Machine-learning estimates, not calculations

formula	symmetry	system	functional	result
cubic Y2O3	Ia-3	Zn on Y's site next to interstitial H	surrogate HSE06	equilibrium binding energy at the conduction band's bottom -0.67 eV
zinc-blende BAs	-	substitutional P on the As site adjacent to interstitial Li	ML-predicted HSE06	binding energy (positive if they attract) (P_As(0) + Li_i(+1) → P_As–Li_i(+1)) -0.03 eV